Estimated by a model fitted to DFT

diamond cubic Si, In_Si-La_Si pair by ML-HSE06 → energy lowering upon pairing, In_Si(0) + La_Si(+1) → In_Si–La_Si(+1) 1.5 eV